Machine-learning estimates, not calculations

We ran ML-predicted DFT-HSE06 on La on Hf's site next to interstitial Cu in HfO2 in Pca21 and found that its binding energy (positive if they attract) (Fermi level at the conduction band's bottom) is 0.23 eV.

When Ga on Si's site next to In on C's site in 3C-SiC in F-43m is calculated with ML-DFT-HSE06, the binding energy (positive if they attract) (Ga_Si(0) + In_C(+2) → Ga_Si–In_C(+2)) is 1.5 eV.

We ran surrogate DFT-HSE06 on the complex formed by Ba at the Si position and O at the N position in beta-silicon nitride in P6$_3$/m, No. 176 and found that its binding energy (positive if they attract) (Fermi level at mid-gap) is 3.25 eV.

We ran ML-predicted DFT-HSE06 on the complex formed by Ba at the In position and a missing In atom in monoclinic IGZO (InGaZnO$_4$) in P2/m, No. 10 (compositionally ordered alloy) and found that its binding energy (positive if they attract) (Ba_In(-1) + v_In(-3) → Ba_In–v_In(-4)) is -0.53 eV.

We ran ML-predicted DFT-HSE06 on the complex formed by Cd at the Zr position and In at the Zr position in monoclinic zirconia and found that its binding energy (positive if they attract) (Cd_Zr(0) + In_Zr(0) → Cd_Zr–In_Zr(0)) is 0.8 eV.

We ran estimated DFT-HSE06 on the complex formed by C at the O position and interstitial O in quartz (silica) in P3$_2$21, No. 154 and found that its binding energy (positive if they attract) (between neutral defects) is 4.55 eV.

When the complex formed by Nb at the Ga position and Si at the Ga position in monoclinic gallium oxide is calculated with ML-predicted DFT-HSE06, the binding energy (positive if they attract) (Nb_Ga(0) + Si_Ga(+1) → Nb_Ga–Si_Ga(+1)) is 0.01 eV.

We ran estimated DFT-HSE06 on the complex formed by Na at the Ga position and a missing N atom in gallium nitride (GaN) and found that its binding energy (positive if they attract) (Fermi level at mid-gap) is 2.09 eV.

When the complex formed by substitutional Au and substitutional O in cubic diamond (carbon) is calculated with estimated DFT-HSE06, the binding energy (positive if they attract) (between neutral defects) is 5.13 eV.

When the complex formed by Sc at the Al position and a Ni interstitial defect in aluminum nitride (AlN) is calculated with ML-predicted DFT-HSE06, the binding energy (positive if they attract) (between neutral defects) is 0.33 eV.

We ran ML-estimated DFT-HSE06 on the complex formed by Y at the Zr position and a K interstitial defect in monoclinic ordered Hf$_{0.5}$Zr$_{0.5}$O$_2$ in Pc, No. 7 (compositionally ordered alloy) and found that its binding energy (positive if they attract) (Y_Zr(0) + K_i(+1) → Y_Zr–K_i(+1)) is 0.14 eV.